Surrogate-model predictions

Crystal  System  Functional  Binding energy of the pair in charge state +5 [eV]
monoclinic HfO2  Ag_Hf-S_O pair  ML-HSE06  4.33